# Learned estimates of DFT results for materials that may not exist (not simulated directly)

TiSb2/InAs(100)
functional: ML-r2SCAN with HSE06 band edges
remark: this method failed a lab check
electron barrier: -0.4 eV

AgZn/AlGaSb2(001)
functional: ML-r2SCAN with HSE06 band edges
remark: this method failed a lab check
electron barrier: 0.5 eV

YCu5/Si(111), with interfacial Y
functional: ML-r2SCAN with HSE06 band edges
remark: this method failed a lab check
electron barrier: 0.3 eV

OsO2/InAlAs2(001)
functional: ML-r2SCAN with HSE06 band edges
remark: this method failed a lab check
electron barrier: 0.8 eV

YRh on InAlP2(001)
functional: ML-r2SCAN with HSE06 band edges
remark: this method failed a lab check
electron barrier: 0.8 eV

NiSb2/c-BN(001)
functional: ML-r2SCAN with HSE06 band edges
remark: this method failed a lab check
electron barrier: 3.1 eV

ZrRh3/diamond(111)
functional: ML-r2SCAN with HSE06 band edges
remark: this method failed a lab check
electron barrier: 4.2 eV

NbSi2 on AlGaN2(0001)
functional: ML-r2SCAN with HSE06 band edges
remark: this method failed a lab check
electron barrier: 1.7 eV

YIr2 on SiGe(110)
functional: ML-r2SCAN with HSE06 band edges
remark: this method failed a lab check
electron barrier: 0.7 eV

InBi on 6H-SiC(0001)
functional: ML-r2SCAN with HSE06 band edges
remark: this method failed a lab check
electron barrier: 1.0 eV

NiAl/ZnO(10-10)
functional: ML-r2SCAN with HSE06 band edges
remark: this method failed a lab check
electron barrier: -0.2 eV

LaPd5/CdS(0001)
functional: ML-r2SCAN with HSE06 band edges
remark: this method failed a lab check
electron barrier: -0.2 eV